# Neural-network predictions for materials that may not exist (not first-principles results)

We ran ML-r2SCAN meta-GGA on orthorhombic CsMnS3Tb (#63) (T = 300 K) and found that its phonon thermal conductivity of the isotopically pure crystal is 2.00 W/m·K.
When monoclinic GeSb2Sc2Sn3Te12 (#14) is calculated with ML-r2SCAN+rVV10, the isotopically pure average lattice thermal conductivity at 300 K (r2SCAN, BTE) is 0.79 W/m·K.
When tetragonal CdNi4O5 (#115) (temperature: 300) is calculated with ML-r2SCAN meta-GGA, the isotopically pure average lattice thermal conductivity at 300 K (r2SCAN, BTE) is 15.9 W/m·K.
When orthorhombic BCsK2S3 (#62) (T = 300 K) is calculated with ML-r2SCAN meta-GGA, the phonon thermal conductivity of the isotopically pure crystal is 0.44 W/m·K.
We ran ML-r2SCAN meta-GGA on tetragonal P10Re6Si5Sr2 (#116) (T = 300 K) and found that its phonon thermal conductivity of the isotopically pure crystal is 4.5 W/m·K.
When trigonal KTe2Ti (#164) is calculated with ML-r2SCAN meta-GGA, the isotopically pure average lattice thermal conductivity at 300 K (r2SCAN, BTE) is 2.39 W/m·K.
We ran ML-r2SCAN meta-GGA on CrS2 (R3m) (at 300 K) and found that its phonon thermal conductivity of the isotopically pure crystal is 52 W/m·K.
We ran ML-r2SCAN meta-GGA on rhombohedral PS3V (#148) (T = 300 K) and found that its phonon thermal conductivity of the isotopically pure crystal is 11.3 W/m·K.
When orthorhombic BBe2CuS4 (#62) is calculated with ML-r2SCAN+rVV10, the isotopically pure average lattice thermal conductivity at 300 K (r2SCAN, BTE) is 7.7 W/m·K.
We ran ML-r2SCAN meta-GGA on triclinic LaO19Pa7 (#1) (temperature: 300) and found that its isotopically pure average lattice thermal conductivity at 300 K (r2SCAN, BTE) is 4.4 W/m·K.
We ran ML-r2SCAN+rVV10 on orthorhombic LaSScSe2 (#62) (temperature: 300) and found that its isotopically pure average lattice thermal conductivity at 300 K (r2SCAN, BTE) is 2.29 W/m·K.
We ran ML-r2SCAN meta-GGA on rhombohedral Al2As2CaO7 (#155) (T = 300 K) and found that its phonon thermal conductivity of the isotopically pure crystal is 5.9 W/m·K.